Learned estimates of DFT results (not simulated directly)

Calculations on C₂₀H₁₅RhN₂Sn (space group C2/c) with ML-r2SCAN+SOC yield a SOC-induced spin-splitting parameter α (conduction band) of 0.0000 eV Å.
Calculations on BaCo₅Sb₂ (space group Immm) with ML-r²SCAN yield a lowest principal unscreened plasma frequency of 2.20 eV.
Calculations on CaIr₂P (space group Cmcm) with ML-r²SCAN yield a net magnetic moment μ of 0.000 Bohr magnetons per atom.
Calculations on Ba2(CN2)Cl2 (space group C2/m) with ML-r2SCAN shifted to the HSE06 gap yield a birefringence value (Δn) at λ = 589 nm of 0.238.
With ML-r2SCAN+U+rVV10, we obtain for Cl₆CuMnV (space group C2) a hole density-of-states effective mass of 4.5 m0.
With ML-HSE, we obtain for Rb2MoCl6 (space group C2/m) a R (below Eg) of 0.078.
With ML-r2SCAN+U, we obtain for HfO₆SnSr₂ (space group Fm3̄m) a ΔHf (incl. SOC) of -3.11 eV per atom.
With ML-r2SCAN shifted to the HSE06 gap+SOC, we obtain for BiCl₆LiRb₂ (space group Fm3̄m) a direct absorption onset at α = 1 μm⁻¹ of 3.87 eV.
With ML-r2SCAN+rVV10 and r2SCAN, we obtain for La₄MgTe₇ (space group P3̄m1) an electron-polaron mass m_pol of 0.81 m0.
With ML-r2SCAN+U shifted to the HSE06 gap, we obtain for CoF₉K₃Ni₂ (space group P3̄m1) a direct absorption onset at α = 1 μm⁻¹ of 5.65 eV.
Calculations on B₂La₃Pd₄ (space group C2/m) with ML-r²SCAN yield an incompressibility K of 90 GPa.
With ML-r2SCAN+rVV10, we obtain for Ba2Rh2GaAl (space group P4mm) an imaginary dielectric function ε2 (interband only) at 1.25 eV of 23.8.
With ML-r2SCAN+rVV10, we obtain for Na2InBiS4 (space group I-4) an effective mass of holes in the a–b plane of 1.46 m0.
With ML-r2SCAN+U, we obtain for O₆ScY₂ (space group P2₁) a mean sound speed of 3.90 km/s.
Calculations on BrO₈PaS₂ (space group P3̄m1) with ML-r2SCAN shifted to the HSE06 gap yield a refractive index for 589 nm light polarised parallel to the c-axis of 2.23.
With ML-r²SCAN, we obtain for Ba₁₀Hf₄InMgSr₄ (space group P3̄m1) an imaginary dielectric function ε2 (interband only) at 3 eV of 5.49.